All values below are estimates from a machine-learned model of what the named method would give, not calculations or measurements. Some random noise has been added.

The ML-HSE06 value of the Eb for neutral defects (positive means attraction) for Se on O's site next to Se on O's site in monoclinic HfO2 (P21/c) is 0.0 eV.
We consider Co on Ge's site next to interstitial Co in diamond-cubic Ge (Fd-3m), for which the ML-HSE06 E_bind (isolated defects minus complex) for neutral pair from neutral constituents is 1.5 eV.
At the ML-HSE06 level, the Eb (positive if bound) for neutral defects for Bi on Ge's site next to S on Ge's site in diamond-cubic Ge (Fd-3m) is about 1.2 eV.
System: the Cu3Se2 (relaxed from COD 9009856)/Si(001) heterointerface hosting an extra titanium atom between lattice sites (remark: an idealized interface); functional: ML-r2SCAN; interfacial dopant segregation energy: -2.5 eV.
ML-HSE06 puts the binding energy (positive if they attract) (between neutral defects) for the aluminum-manganese pair (Al_Ga–Mnᵢ) in zinc-blende gallium antimonide at about 0.82 eV.
Note that the ML-r2SCAN+rVV10 work of adhesion (energy per area to part the interface into relaxed surfaces, leaving the impurity where the energy is lower) for a layer of Rh(111) on a substrate of monoclinic tungsten trioxide-type WO3(010) with carbon at 11.7 atoms per nm² sandwiched between them (remark: this method failed a lab check: a work of adhesion's change between two substrates) is about 0.7 J m⁻².
Result for niobium in an interstitial position next to titanium in an interstitial position in zinc-blende GaAs (F-43m), ML-HSE06 level, binding energy of the complex (neutral pair from neutral constituents, energy cost of separating the pair): 0.8 eV.
Question: For Rh(111) on monoclinic tungsten trioxide-type WO3(010) with hydrogen at 1.8 atoms per nm² trapped beneath the film (remark: not checked against measurements), what is the interfacial work of separation in ML-r2SCAN? Answer: 0.62 J m⁻².
We report the ML-r2SCAN+rVV10 relaxed adhesion energy (work per area to split the interface, minimized over which surface keeps the impurity) for the In(101)/orthorhombic perovskite-type LaGaO3(120) interface with 0.81 ML of fluorine (remark: this method failed a lab check: a work of adhesion's change between two substrates) as 1.5 J m⁻².
Based on ML-r2SCAN+rVV10, the relaxed film-substrate work of separation for Sn(100) on Nb-ended 211 MAX-type Nb2AlC(0001) with 1.1e15 atoms/cm² of manganese trapped beneath the film (remark: this method has passed no lab check, and failed one on pairs that react) is estimated at 3.4 J m⁻².
Based on ML-HSE06, the binding energy (positive if they attract) (between neutral defects) for a vacant Sr site neighboring a W interstitial in tetragonal SrTiO3 (I4/mcm) is estimated at 6.6 eV.
Note that the ML-HSE06 E_bind (neutral pair from neutral constituents, positive means attraction) for a defect pair of substitutional hafnium and substitutional indium in diamond-cubic Ge (Fd-3m, no. 227) is -0.3 eV.
Q: What is the ML-HSE06 binding energy (positive = bound) for neutral pair from neutral constituents for a defect pair of chlorine at an interstitial site and gold at an interstitial site (Cl_{i}–Au_{i}) in cubic In2O3? A: about 1.46 eV.
We consider the (Y_Si + Re_Si) complex in diamond cubic Si, for which the ML-HSE06 binding energy E_b (neutral defects, isolated defects minus complex) is about 2.3 eV.
